Formula, Functional, Remark, Work of separation [J/m²]
"tetragonal YSi₂(001)/rhombohedral Al₂O₃(011̄2), coincidence cell 4", ML-r2SCAN+rVV10, this method failed a lab check, 0.9
"orthorhombic Ba₃P₄(010)/hexagonal MoSe₂(0001), coincidence cell 2", ML-r2SCAN+rVV10, this method failed a lab check, 0.4
"cubic C(100)/tetragonal MgH₂(100), coincidence cell 3", ML-r2SCAN+rVV10, this method failed a lab check, 2.9
P63mc ZnO(10-10) on I-42d AgAlTe2(101), ML-r2SCAN+rVV10, this method failed a lab check, 1.1
Pnma Ni2Si(100) on F-43m ZnS(110), ML-r2SCAN+rVV10, this method failed a lab check, 1.6
cubic InP(110)/CaFe2O4-type SrIn₂O₄(001), ML-r2SCAN+rVV10, this method failed a lab check, 1.0
tetragonal Ba₂Nb₅O₉(001)/rock-salt MgO(100), ML-r2SCAN+rVV10, this method failed a lab check, 1.9
hexagonal Ho(101̄0)/cubic NdSe(100), ML-r2SCAN+rVV10, this method failed a lab check, 1.4
I4/mmm Ba2ZrO4(001) on F-43m NbFeSb(110), ML-r2SCAN+rVV10, this method failed a lab check, 1.1
fcc Al(110)/trigonal TiTe₂(0001), ML-r2SCAN+rVV10, this method failed a lab check, 0.7
bcc K(100)/cubic RbBr(100), ML-r2SCAN+rVV10, this method failed a lab check, 0.1
P63/mmc Pm(0001) on P63/m Nb3Se4(10-10), ML-r2SCAN+rVV10, this method failed a lab check, 2.2